# ML estimates for materials that may not exist

Pm-3m KMgF3(100) on P-3m1 HfSe2(0001)
functional: ML-r2SCAN+rVV10
shortest nearest-neighbor distance across the interface: 3.08 Å

film of YIr2(110) on LaAsTe(001)
functional: ML-r2SCAN+rVV10
shortest nearest-neighbor distance across the interface: 2.54 Å

film of Mn5Ge3(10-10) on Nb2O5(001)
functional: ML-r2SCAN+rVV10
shortest nearest-neighbor distance across the interface: 1.94 Å

film of Cu(110) on LuNbO4(110)
functional: ML-r2SCAN+rVV10
shortest nearest-neighbor distance across the interface: 1.99 Å

Fm-3m NiSi2(111) on Fm-3m LiF(100), fit 2
functional: ML-r2SCAN+rVV10
shortest nearest-neighbor distance across the interface: 2.01 Å

C2/m As2Te3(201) on Fm-3m GeTe(110)
functional: ML-r2SCAN+rVV10
shortest nearest-neighbor distance across the interface: 3.05 Å

film of AlGaN2(100) [wurtzite (11-20)] on CdZnTe2(112) [zincblende (110)]
functional: ML-r2SCAN+rVV10
shortest nearest-neighbor distance across the interface: 2.04 Å

film of Ti3Ge(100) on NaBr(100)
functional: ML-r2SCAN+rVV10
shortest nearest-neighbor distance across the interface: 2.80 Å

film of SnO(001) on RbLaO2(0001), fit 3
functional: ML-r2SCAN+rVV10
shortest nearest-neighbor distance across the interface: 3.76 Å

film of Hf5Te4(100) on WSe2(0001)
functional: ML-r2SCAN+rVV10
shortest nearest-neighbor distance across the interface: 3.14 Å

film of ZrSe3(001) on Ni3P(110)
functional: ML-r2SCAN+rVV10
shortest nearest-neighbor distance across the interface: 2.34 Å

I4/mmm Pt2Si(101) on Fm-3m CaS(100), fit 2
functional: ML-r2SCAN+rVV10
shortest nearest-neighbor distance across the interface: 2.51 Å